Estimates, from a fitted model

Table. ML-estimated refractive index n.
Li4TaPO7 = 1.75
NaLaGe3O8 = 1.75
Zn2SnS4 = 2.40
GeNi0.96Cu0.04O2 = 2.24
Ca2FeGe2O7 = 1.76
SiTaN3 = 2.62
CaH4Se6S = 2.48
PO4FeCl3 = 1.82
K2Mg2Cr2.94As0.06O12 = 1.85
CsReS4 = 2.29
TaH6ON3 = 1.80
Rb3LiCr2O8 = 1.75
SnBa2 = 3.00
Rb2CdBr4 = 1.67
Rb2Mg2Si2O7 = 1.60
Co2H2Se2O7 = 1.85
Ag3AlF6 (#14) = 1.60
BCrF6 = 1.44
SrLaGaSe4 = 2.51
ScSF = 2.24
LuTlO2 (#140) = 2.39
Cl6Cs3Er = 1.58
K0.84Na0.16FeS2O8 = 1.69